Estimates, from a fitted model

For each compound: ML-estimated formation enthalpy [eV/atom]; ML-estimated thermal conductivity λ [W/(m K)]; ML-estimated compression modulus [GPa]; ML-estimated shear modulus μ [GPa]; ML-estimated Young's modulus [gigapascals]
ZrCo0.9Ni0.1 | -0.40 17.1 140 44.1 122
Br15Cs3Rb3Tb2Y | -2.16 0.415 13.2 6.6 16.9
Ge5Mg4Mn2Sr | -0.35 1.52 61 41.1 99
Bi6GeSe10 | -0.31 0.73 44.5 21.1 53
Mg2Sr3 | -0.06 23.0 18.7 9.6 23.5
Sm2Sn2S7 | -1.38 1.01 73 33.6 84
LaO6 | -1.20 1.45 34.9 15.4 41.3
Br9Er2Rb3 | -2.15 0.61 15.0 7.9 20.2
Sn2Bi2O7 | -1.66 2.90 167 78 201
P21/c Au2Ca2O5 | -1.65 3.97 114 50 130
BaZn13 | -0.17 29.7 71 45.2 119
Br6K3Sm | -2.11 0.72 13.3 6.8 17.3
Br6Na2Sn | -1.28 0.74 13.0 6.0 15.1
S4.222C0.85Na0.15 | 0.03 1.79 11.1 6.0 15.1
Cl11Cs2PrRbTa | -2.15 0.403 13.8 6.8 17.2
AsF3 | -2.19 1.29 9.1 7.0 16.8
Cd2Sn | -0.01 37.8 45.9 16.3 43.3
La2Al2O2 | -2.20 14.4 90 44.4 113
CSb3 | 0.31 10.1 43.9 25.0 61
Cr2GeO4 | -2.06 3.61 133 70 170
AlSn | 0.01 26.7 56 27.9 70
Zr4N3 | -1.72 20.3 206 116 296
CoO4Pr2 | -2.98 2.74 134 65 163
P3221 Sn0.03Ge0.97O2 | -1.92 8.9 44.0 28.1 68